Machine-learning estimates, not calculations

monoclinic ZrO2, defect pair of nickel at an interstitial site and a chlorine dopant on an oxygen site / ML-HSE06 (remark: shallow levels aren't counted) / transition level below conduction band (+3/+2) 3.12 eV
cubic diamond (C), defect pair of oxygen at an interstitial site and chlorine at an interstitial site / ML-HSE06 / binding energy (positive if they attract) (between neutral defects) 2.21 eV
bixbyite Sc2O3 in Ia-3, no. 206, V_Sc-mediated Mn_Sc diffusion, q=+1 / ML-estimated r²SCAN / migration barrier 2.82 eV
beta-Si3N4 in P6_3/m, no. 176, defect pair of a sulfur dopant on a nitrogen site and an iodine dopant on a nitrogen site / estimated HSE06 / binding energy (positive if they attract) (I_N(-2) + S_N(-1) → I_N–S_N(-3)) 0.46 eV
monoclinic HfO2 in P21/c, Be on Hf's site next to Ti on Hf's site / surrogate HSE06 (remark: shallow levels aren't counted) / transition level above valence band (-2/-3) 4.26 eV
beta-SiC, defect pair of oxygen at an interstitial site and a beryllium dopant on a silicon site / ML-estimated HSE06 (remark: shallow levels aren't counted) / transition level above valence band (+1/0) 0.24 eV
ZnTe, H_i diffusion, q=-1 / ML-HSE06 / migration barrier 0.81 eV
hexagonal La2O3 in P-3m1, Cl on O's site next to Mg on La's site / ML-estimated HSE06 / binding energy (positive if they attract) (Cl_O(+1) + Mg_La(+1) → Cl_O–Mg_La(+2)) 1.18 eV
alpha-Al2O3, defect pair of chromium at an interstitial site and a hafnium dopant on an aluminum site / ML-predicted HSE06 / binding energy (positive if they attract) (Hf_Al(-1) + Cr_i(-1) → Hf_Al–Cr_i(-2)) 1.53 eV
wurtzite AlN in P63mc, C on Al's site next to Te on N's site / surrogate HSE06 / binding energy (positive if they attract) (between neutral defects) 4.27 eV
beta-Ga2O3 in C2/m, Mo on Ga's site next to Ti on Ga's site / surrogate HSE06 (remark: shallow levels aren't counted) / transition level above valence band (+1/0) 3.53 eV
GaN, defect pair of oxygen at an interstitial site and chlorine at an interstitial site / surrogate HSE06 / binding energy (positive if they attract) (Cl_i(-1) + O_i(0) → Cl_i–O_i(-1)) 1.67 eV